Estimated by a model fitted to DFT

[ML-estimated HSE06] zinc-blende GaAs (F-43m), C on Ga's site next to N on As's site (remark: shallow levels aren't counted): (0/-) defect level above the top of the valence band = 0.98 eV